Calculated results with some random noise added

Mo_i migration in zinc-blende gallium arsenide (charge state +2, unpaired electrons: 2) was studied in approximate r²SCAN (remark: If the spin changes on the way, to 4 unpaired electrons, the barrier in r2SCAN could be as low as 1.17 eV; If the spin changes on the way, to 4 unpaired electrons, the barrier in HSE06 could be as low as 1.20 eV), where its E_mig for 3D diffusion equals 1.43 eV.
Within approximate HSE, Si_i migration in rhombohedral lanthanum aluminate (charge state 0) (remark: r2SCAN's barrier changed by -0.34 eV from the smaller supercell to the larger, so it may not be converged in the cell's size) is found to have an E_mig for 3D diffusion of 1.76 eV.
Within approximate r²SCAN, C_i migration in hcp ruthenium is found to have a migration barrier E_m in the [0 0 1] direction of 1.47 eV.
Br_i migration in zinc-blende gallium phosphide (charge state -1) was studied in approximate HSE (remark: The lowest form's or the saddle's largest moves, in the smaller cell and then in HSE06, add up to over 0.8 Å, so HSE06's value is less sure), where its E_mig for 3D diffusion equals 1.01 eV.
Within approximate HSE, a defect pair of chromium in an interstitial position and indium on a lattice site (Cr_i–In_Si) in diamond cubic silicon is found to have a trap depth E_c − E_t (+/0) of 1.08 eV.
A defect pair of a beryllium atom occupying a gallium lattice site and an arsenic atom occupying a nitrogen lattice site (Be_Ga–As_N) in wurtzite gallium nitride was studied in approximate HSE (remark: As_N–Be_Ga can rearrange into a lower defect), where its trap level E_t − E_v (0/-) equals 1.54 eV.
A defect pair of a vacancy on the oxygen sublattice and a vacancy on the hafnium sublattice (V_O–V_Hf) in polar orthorhombic hafnium oxide (space group Pca21) was studied in approximate HSE (remark: v_Hf–v_O(-6) may not be converged; v_Hf(-4) may not be converged; v_Hf can rearrange into a lower defect), where its pair binding energy (Fermi level at the conduction band minimum, energy cost of separating the pair) equals -0.52 eV.
Within approximate HSE, a defect pair of a chlorine atom occupying an oxygen lattice site and a beryllium atom occupying a gallium lattice site (Cl_O–Be_Ga) in beta-gallium oxide is found to have a trap depth E_c − E_t (+/0) of 3.2 eV.
A defect pair of a silicon atom occupying an aluminum lattice site and a scandium atom occupying an aluminum lattice site (Si_Al–Sc_Al) in wurtzite aluminum nitride (space group P63mc) was studied in approximate HSE, where its trap level E_t − E_v (0/-) equals 5.6 eV.
A defect pair of hydrogen in an interstitial position and a zinc atom occupying an aluminum lattice site (H_i–Zn_Al) in corundum (alumina) was studied in approximate HSE, where its trap depth E_c − E_t (2+/+) equals 7.39 eV.
Within approximate HSE, a defect pair of hydrogen in an interstitial position and a fluorine atom occupying an oxygen lattice site (H_i–F_O) in cubic indium oxide is found to have a pair binding energy (F_O^{+} + H_i^{+} -> (F_O–H_i)^{2+}, energy cost of separating the pair) of 0.1 eV.
Within approximate r²SCAN, Zn_i migration in zinc-blende boron nitride (charge state +2) is found to have an E_mig for 3D diffusion of 1.51 eV.
Within approximate HSE, a defect pair of a germanium atom occupying a zirconium lattice site and a gallium atom occupying a zirconium lattice site (Ge_Zr–Ga_Zr) in m-zirconia (remark: the host may rearrange around Ga_Zr–Ge_Zr(+1)) is found to have a trap level E_t − E_v (+/0) of 0.49 eV.
Within approximate HSE, C on O's site next to C on O's site in alpha-quartz SiO2 (space group P3221) (remark: the host may rearrange around C_O–C_O(+2)) is found to have a trap depth E_c − E_t (2+/0) of 5.57 eV.
O on N's site next to O on N's site in Si2N2O (space group Cmc21) was studied in approximate HSE, where its pair binding energy (Fermi level at the valence band maximum, energy cost of separating the pair) equals -0.82 eV.
Within approximate r²SCAN, Zr migration by the interstitial mechanism in HfSiO4 (space group I41/amd) (zircon-type, charge +2) is found to have a migration barrier E_m in the [0 0 1] direction of 0.14 eV.
Within approximate r²SCAN, Ti_i migration in bulk 2H-tungsten diselenide (charge state +1, unpaired electrons: 3) is found to have a migration barrier within the (0 0 1) plane of 1.26 eV.
Within approximate HSE, a defect pair of a vacancy on the zinc sublattice and a silicon atom occupying a zinc lattice site (V_Zn–Si_Zn) in wurtzite zinc oxide (space group P63mc) is found to have a pair binding energy (Fermi level at the conduction band minimum, energy cost of separating the pair) of 2.55 eV.
A defect pair of a vacancy on the silicon sublattice and a vacancy on the germanium sublattice (V_Si–V_Ge) in zinc-blende Si0.5Ge0.5 (long-range-ordered alloy) was studied in approximate HSE (remark: v_Ge–v_Si can rearrange into a lower defect; v_Ge(-2) can rearrange into a lower defect), where its pair binding energy (V_Ge^{2-} + V_Si^{-} -> (V_Ge–V_Si)^{3-}, energy cost of separating the pair) equals 1.29 eV.
La_i migration in fluorite-type calcium fluoride (charge state +3) was studied in approximate r²SCAN, where its E_mig for 3D diffusion equals 3.57 eV.
A defect pair of a fluorine atom occupying a carbon lattice site and antisite carbon on the silicon sublattice (F_C–C_Si) in 4H-silicon carbide was studied in approximate HSE, where its pair binding energy (C_Si^{0} + F_C^{3+} -> (C_Si–F_C)^{3+}, energy cost of separating the pair) equals 2.39 eV.
Within approximate HSE, a defect pair of a vacancy on the magnesium sublattice and a sodium atom occupying a magnesium lattice site (V_Mg–Na_Mg) in magnesium oxide (space group Fm-3m) is found to have a trap level E_t − E_v (+/0) of 0.37 eV.
N on O's site in alpha-quartz GeO2 (space group P3121) was studied in approximate HSE, where its trap level E_t − E_v (+/0) equals 1.53 eV.
Within approximate HSE, F on O's site next to a vacancy of Ti in anatase TiO2 (space group I41/amd) (remark: the host may rearrange around F_O–v_Ti(+1); the host may rearrange around v_Ti(0)) is found to have a pair binding energy (F_O^{+} + V_Ti^{0} -> (F_O–V_Ti)^{+}, energy cost of separating the pair) of 0.37 eV.